Machine-learning estimates, not calculations

{"formula": "wurtzite ZnO", "case": "first-neighbour pair formed by Na substituting for Zn and the Cu interstitial", "xc": "ML-predicted HSE06", "binding energy associated with Na_Zn(-1) + Cu_i(+1) → Na_Zn–Cu_i(0) [eV]": 0.87}
{"formula": "α-quartz SiO2", "case": "vacant Si site next to Al on the Si sublattice", "xc": "estimated HSE06", "binding energy with pair and constituents neutral [eV]": 1.82}
{"formula": "cubic BAs", "case": "nearest-neighbour pair of N on the As sublattice and Y at a site normally held by B", "xc": "surrogate HSE06", "complex binding energy for total charge 0 [eV]": 1.35}
{"formula": "h-BN", "sg": "P63/mmc", "case": "W on B's site next to interstitial Fe", "xc": "estimated HSE06", "association energy for W_B(+2) + Fe_i(+1) → W_B–Fe_i(+3) [eV]": -0.67}
{"formula": "theta-Al2O3", "case": "single Cd atom replacing Al directly beside Ca occupying one Al site", "xc": "surrogate HSE06", "binding energy (positive if they attract) (Ca_Al(0) + Cd_Al(0) → Ca_Al–Cd_Al(0)) [eV]": 0.4}
{"formula": "zincblende SiGe", "case": "defect pair of the vanadium interstitial and O incorporated on the Si sublattice, ordered arrangement of the alloy atoms", "xc": "ML-estimated HSE", "association energy (> 0 is attractive) for O_Si^{0} + vanadium_i^{+} → (O_Si–vanadium_i)^{+} [eV]": 1.54}
{"formula": "zinc-blende CdTe", "case": "indium atom occupying a cadmium site next to rhenium on the cadmium site", "xc": "estimated HSE06", "complex binding energy for total charge +1 [eV]": 0.07}
{"formula": "C", "sg": "Fd-3m", "case": "first-neighbour pair formed by a single Sn atom replacing C and a single K interstitial", "xc": "estimated HSE06", "neutral-state association energy [eV]": -0.07}
{"formula": "4H-SiC", "sg": "P63mc", "case": "Sr on C's site next to interstitial Na", "xc": "estimated HSE06", "binding energy of the complex formed via Sr_C(-1) + Na_i(+1) → Sr_C–Na_i(0) [eV]": 1.23}
{"formula": "beta-Si3N4", "case": "Sn replacing a Si atom next to Y replacing a Si atom", "xc": "estimated HSE06", "binding energy with pair and constituents neutral [eV]": 0.07}
{"formula": "CuAu-I ordered InGaAs2", "sg": "P-4m2", "case": "Al_Ga substitutional defect and O occupying one As site on neighbouring sites, an ordered alloy", "xc": "ML-estimated HSE06", "binding energy for all-neutral constituents [eV]": 0.36}
{"formula": "hexagonal GaN", "case": "nearest-neighbor pair of a Cu_i interstitial and a hafnium atom occupying a gallium site", "xc": "ML-predicted HSE06", "binding energy (positive if they attract) (Fermi level at the valence band's top) [eV]": -0.84}
{"formula": "HfZrO4", "sg": "Pc", "case": "nearest-neighbour configuration of one Ba atom in place of a host Zr atom and the Ca_Zr substitutional defect, an ordered alloy", "xc": "ML-HSE06", "binding energy at E_F = the host's own trapped hole's level [eV]": 0.9}
{"formula": "β-Ga2O3", "case": "Li replacing a Ga atom beside In at a Ga site", "xc": "ML-estimated HSE06", "neutral complex dissociation energy [eV]": 0.08}
{"formula": "wurtzite BeO", "case": "P atom occupying a Be site next to a H atom at an interstitial site", "xc": "surrogate HSE06", "neutral complex dissociation energy [eV]": 4.6}
{"formula": "silicon", "case": "interstitial Co next to interstitial Co", "xc": "ML-HSE06", "binding energy at E_F = the valence band's top [eV]": -0.26}